Estimates, from a fitted model

compound | ML-estimated enthalpy of formation [eV/atom]
Li15Al4 intermetallic (space group I-43d) | -0.10
europium iron sulfide EuFeS3 | -1.34
cesium nickel fluoride Cs2NiF4 (space group R-3) | -2.68
La3Nb intermetallic | 0.01
barium copper iron selenide BaCu2FeSe4 | -0.83
Ti0.8766S0.0974Zr0.102Si0.924 | -0.86
W2CCl7.98Br0.02 | -0.82
ScIn (space group Fm-3m) | -0.54